Compound	Space group	Case	Theory	Result
Ti<sub>4</sub>Sr<sub>3</sub>CaO<sub>12</sub>(100) surface	I4mm, no. 107	from the bulk band edges	ML-r2SCAN	ionization energy 6.0 eV
BeSr<sub>3</sub>F<sub>6</sub>	P2<sub>1</sub>/c, no. 14	-	ML-r²SCAN and HSE06	electronic permittivity 2.3